A fitted model's guesses for real and hypothetical materials (not first-principles results):

Q: What does an ML model of a dielectric-dependent hybrid+SOC give for the Sr0.5Pb0.5TiO3/PbHf0.25Ge0.75O3 heterojunction, pseudomorphic on BaSn0.5Ti0.5O3(001) (remark: this method failed a lab check)?
A: The hole barrier from the first layer into the second is 0.14 eV.

Q: What does ML-DD-RSH-CAM give for a N_Ga center in GaY7N8 [C2/c] (remark: further charges may be stable)?
A: The transition level above valence band (+1/0) is 1.15 eV.

Task: estimate the ML-r²SCAN with HSE06 band edges result for a Fe3Si contact on O-terminated diamond(111) (remark: this method failed a lab check).
Answer: electron barrier 3.43 eV

Task: estimate the ML-r2SCAN result for the Zr–Zn antisite pair in Zr3ZnO [Pm-3m] (charge: 0).
Answer: energy to exchange two nearby atoms 1.92 eV

Q: What does ML-r²SCAN+rVV10 give for ReSbGeO8 [C222_1]?
A: The formation energy is -1.64 eV/atom.

Q: What does ML-r²SCAN+rVV10 give for Mg(0001) on a CaWO4(001) (scheelite structure) substrate (remark: this method failed a lab check)?
A: The work of separation is 0.57 J/m².

Q: What does ML-r²SCAN+rVV10 with HSE06 band edges give for Fe(110) on CaMoO4(001) (scheelite structure)?
A: The electron barrier is 0.69 eV.

Task: estimate the ML-r²SCAN with hybrid band edges result for amorphous B0.7Al0.3O1.5 on GaN (remark: a learned potential made the glass; this method failed a lab check).
Answer: electron barrier 4.30 eV

Q: What does ML-HSE06+SOC give for the GaAs0.1875P0.8125/AlAs0.875Sb0.125 heterojunction, pseudomorphic on GaAs(001) (remark: this method failed a lab check)?
A: The hole barrier from the first layer into the second is 0.06 eV.

Task: estimate the ML-DD-RSH-CAM with spin-orbit coupling result for BaCu2SiSe4 [P6_3/m].
Answer: estimated band gap 2.82 eV

Q: What does ML-r²SCAN+rVV10 give for Pm-3m Ca3BiN(110) on I41/a SrWO4(001) (remark: this method failed a lab check)?
A: The work of separation is 0.62 J/m².

Q: What does ML-r²SCAN on a learned potential's paths give for O diffusion via vacancies in SrFeIO6 [P312] (ion charge: -2, path: the easiest)?
A: The migration barrier is 1.11 eV.

Q: What does ML-r2SCAN give for Bi3Sb in contact with HfO2 (remark: a learned potential made the glass; this method failed a lab check)?
A: The effective work function is 4.40 eV.

Q: What does ML-r2SCAN give for Ca3N2 [Ia-3] (temperature: 300)?
A: The mean lattice thermal conductivity with one isotope of each element at 300 K by the Boltzmann equation in r2SCAN is 7.0 W/(m K).

Q: What does ML-DD-RSH-CAM give for a v_O center in zinc zirconate (ZnZrO3) [R-3] (remark: further charges may be stable)?
A: The transition level above valence band (0/-1) is 5.76 eV.

Task: estimate the ML-HSE06 result for LiNdBi [Pnma] (remark: 4f levels left out).
Answer: estimated band gap 0.00 eV

Q: What does ML-r²SCAN+rVV10 give for the (001) surface of KSrCu2Po4 [P4mm]?
A: The surface energy is 0.38 J/m2.

Q: What does ML-r2SCAN give for ScTlAg9GeBS10 [P2_1]?
A: The estimated band gap is 1.38 eV.

Task: estimate the ML-r2SCAN result for the PrRhIn (21-31) surface [P-62m].
Answer: work function 3.48 eV

Q: What does ML-r2SCAN give for Ti8GeSi7 [Pm]?
A: The shear modulus is 102 GPa.

Task: estimate the ML-r²SCAN+rVV10 result for a-SbTeS (atomic ratio Sb:Te:S = 21:43:36) (remark: a learned potential made the glass).
Answer: Young's modulus 19.9 GPa

Task: estimate the ML-r²SCAN+rVV10 result for a-GeTeS (atomic ratio Ge:Te:S = 34:37:29) (remark: a learned potential made the glass).
Answer: Young's modulus 21.5 GPa

Task: estimate the ML-DD-RSH-CAM result for a Se_P center in InSiP3 [Pnma] (remark: further charges may be stable).
Answer: transition level above valence band (+1/0) 0.42 eV

Task: estimate the ML-HSE06 on a learned potential's paths result for Be migration by the vacancy mechanism in Be4ZrGaO7 [P63/mmc] (charge: 2, path: the easiest).
Answer: migration barrier 1.70 eV

Q: What does ML-r2SCAN give for Na5Li5Al2Te8 [P4_2/mmc] (remark: without LO-TO splitting)?
A: The highest zone-center phonon is 415 cm-1.

Q: What does ML-r²SCAN+rVV10 give for AgBi(IO3)4 [Cc]?
A: The bulk modulus is 42.2 GPa.

Q: What does ML-r²SCAN+U give for the (110) facet of titania (TiO2) [Pbcn]?
A: The surface energy is 1.13 J/m2.

Task: estimate the ML-r²SCAN+rVV10 on a learned potential's paths result for Ag diffusion via vacancies in AgLaTe2 [I-42d] (ion charge: 1, path: the easiest).
Answer: migration barrier 0.47 eV

Q: What does ML-r2SCAN give for Nb4CrCo3 [Ibam]?
A: The estimated band gap is 0.00 eV.

Q: What does ML-r²SCAN+rVV10 give for amorphous Cu51Ge49 oxynitride with 8% N (remark: a learned potential made the glass)?
A: The density is 4.75 g/cm³.

Task: estimate the ML-HSE06 result for Y2Ni4RhP3 [P-4m2].
Answer: estimated band gap 0.00 eV

Q: What does ML-r2SCAN give for ZrMnP [Pnma]?
A: The resistivity at 300 K is 71 μΩ cm.